Estimated by a model fitted to DFT

compound  functional  remark  ideal work of separation [J/m^2]
Ba4As2O(001) (I4/mmm)/Ba2ZrS4(001) (I4/mmm)  ML-estimated r²SCAN+rVV10  -  0.95
Li2Te(110) (Fm-3m)/ZrMo2O8(001) (C2/c)  ML-estimated r²SCAN+rVV10  -  0.66
F-43m BAs(100) on Fm-3m KBr(110)  ML-estimated r²SCAN+rVV10  -  0.26
B-terminated ScB2(11−21) (aluminium diboride structure) covered by Ni(111)  ML-estimated r²SCAN+rVV10  this method has passed no lab check, and failed one on pairs that react  4.97